README: all listed values are machine-learned estimates of what the stated method would give and should not be cited as calculations or measurements. Some random noise has been added.

For TiN(001) on Ni2B(101) with Si at a coverage of 0.39 ML between them (remark: not checked against measurements), the ML-estimated DFT (r2SCAN) impurity-modified work of separation is about 0.4 J m-2.
Our ML-estimated hybrid DFT (HSE06) estimate of the Eb for neutral pair from neutral constituents (energy released on pairing) for a defect pair of a substitutional Ta impurity at the Si site and a substitutional B impurity at the Hf site in HfSiO4 (I41/amd) is 5.4 eV.
The table lists the ML-estimated hybrid DFT (HSE06) total binding energy for a complex of one vacancy and three P and one Sn on adjoining lattice sites in diamond-cubic Ge (Fd-3m) (remark: all defects neutral) as about 4.49 eV.
ML-estimated DFT (r2SCAN) puts the dopant segregation energy (best interface site relative to the semiconductor interior, negative if the interface is preferred) for an extra Al atom between lattice sites in the interfacial region of K/Si(111) (remark: an idealized interface) at -2.9 eV.
Turning to a defect pair of a phosphorus vacancy and a manganese dopant on an indium site in ZB indium phosphide, the ML-estimated hybrid DFT (HSE06) binding energy (positive if they attract) (between neutral defects) amounts to 0.2 eV.
Estimated binding energy (positive if they attract) (between neutral defects) for a Se dopant on a P site next to a vanadium dopant on an In site in InP (ML-estimated hybrid DFT (HSE06)): 0.3 eV.
For a system consisting of the Ca(001)/β-gallia-type Ga2O3(100) junction incorporating C at 0.50 monolayer coverage (remark: not checked against measurements), the ML-estimated DFT (r2SCAN) work of separation after relaxation is about 0.8 J m-2.
We report the ML-estimated hybrid DFT (HSE06) binding energy (positive if they attract) (between neutral defects) for Te on As's site next to interstitial Cu in CuAu-I ordered InGaAs2 (P-4m2, an ordered alloy) as about -0.17 eV.
